Properties predicted by machine learning (not first-principles results).

Q: What does ML-r²SCAN give for amorphous Hf79Sn13Mg8 oxide (remark: a learned potential made the glass)?
A: The static dielectric constant ε_0 is 18.

Q: What does ML-r²SCAN give for amorphous Sn50In27Ga23 oxide (remark: a learned potential made the glass)?
A: The static dielectric constant ε_0 is 15.

Q: What does ML-r²SCAN give for amorphous ZrO2-La2O3-Bi2O3-SiO2 (23.7 mol% La2O3, 11.8 mol% SiO2 and 7.9 mol% Bi2O3, balance ZrO2) (remark: a learned potential made the glass)?
A: The static dielectric constant ε_0 is 23.

Q: What does ML-r²SCAN give for amorphous Te35S27Sr19As19 (remark: a learned potential made the glass)?
A: The static dielectric constant ε_0 is 20.

Task: estimate the ML-r²SCAN result for amorphous Si75Ti25 oxynitride with 45% N (remark: a learned potential made the glass).
Answer: static dielectric constant ε_0 9

Task: estimate the ML-r²SCAN result for amorphous GeO2-TiO2-SiO2 (24 mol% TiO2 and 18 mol% SiO2, balance GeO2) (remark: a learned potential made the glass).
Answer: static dielectric constant ε_0 7.0

Task: estimate the ML-r²SCAN result for amorphous SrO/Al2O3-doped SiO2 (6.2 mol% SrO and 3.6 mol% Al2O3) (remark: a learned potential made the glass).
Answer: static dielectric constant ε_0 4.6

Task: estimate the ML-r²SCAN result for amorphous La2O3-HfO2-Ta2O5 (41.9 mol% La2O3 and 5.1 mol% Ta2O5, balance HfO2) (remark: a learned potential made the glass).
Answer: static dielectric constant ε_0 23

Task: estimate the ML-r²SCAN result for amorphous Cr56B23Al21 oxide (remark: a learned potential made the glass).
Answer: static dielectric constant ε_0 8

Task: estimate the ML-r²SCAN result for amorphous Ga0.54In0.46O1.5 (remark: a learned potential made the glass).
Answer: static dielectric constant ε_0 14

Q: What does ML-r²SCAN give for amorphous Al2O3-TiO2-HfO2 (31.6 mol% Al2O3 and 18.4 mol% HfO2, balance TiO2) (remark: a learned potential made the glass)?
A: The static dielectric constant ε_0 is 17.

Task: estimate the ML-r²SCAN result for amorphous TeO2/GeO2-doped MgO (6 mol% TeO2 and 5 mol% GeO2) (remark: a learned potential made the glass).
Answer: static dielectric constant ε_0 11

Task: estimate the ML-r²SCAN result for amorphous Si0.44C0.21H0.35 (density 2.078 g/cm³) (remark: a learned potential made the glass).
Answer: static dielectric constant ε_0 10

Q: What does ML-r²SCAN give for amorphous La0.79Al0.21O0.88N0.41 (remark: a learned potential made the glass)?
A: The static dielectric constant ε_0 is 26.

Q: What does ML-r²SCAN give for amorphous SrO-doped Ta2O5 (9.5 mol% SrO) (remark: a learned potential made the glass)?
A: The static dielectric constant ε_0 is 19.

Task: estimate the ML-r²SCAN result for amorphous In54Ge46 oxide (remark: a learned potential made the glass).
Answer: static dielectric constant ε_0 12